Estimated by a model fitted to DFT

| crystal | method | remark | work of interfacial separation [J m-2] |
|---|---|---|---|
| Fm$\bar{3}$m Ni (110) covered by P$\bar{3}$1m Ta$_{2}$N (11$\bar{2}$$\bar{1}$) | ML-predicted r2SCAN+rVV10 | - | 4.2 |
| Cmc2$_{1}$ Gd$_{3}$GaO$_{6}$ (110) covered by P6$_{3}$mc InN (10$\bar{1}$0) | ML-predicted r2SCAN+rVV10 | - | 1.6 |
| P4$_{2}$/ncm AuBr (001) covered by R$\bar{3}$m LiRhO$_{2}$ (10$\bar{1}$4) | ML-predicted r2SCAN+rVV10 | - | 0.5 |
| P$\bar{4}$m2 AlInP$_{2}$ (100) [zincblende (110)] covered by P6$_{3}$/mmc MgMoN$_{2}$ (10$\bar{1}$2) | ML-predicted r2SCAN+rVV10 | - | 1.7 |
| Fm$\bar{3}$m Mg$_{2}$Ge (110) covered by P6$_{3}$/mmc Mo$_{2}$GaC (10$\bar{1}$2) | ML-predicted r2SCAN+rVV10 | this method failed a lab check: work of separation | 2 |
| F$\bar{4}$3m ZnTe (110) covered by P6/mmm MgB$_{2}$ (10$\bar{1}$1) | ML-predicted r2SCAN+rVV10 | this method failed a lab check: work of separation | 0.8 |
| Fd$\bar{3}$m HfMo$_{2}$ (110) covered by P6$_{3}$/mmc Ti$_{2}$AlN (0001) | ML-predicted r2SCAN+rVV10 | - | 4.3 |
| P-3m1 SrZn2P2(0001) on R-3m Th3N4(0001) | ML-predicted r2SCAN+rVV10 | - | 1.9 |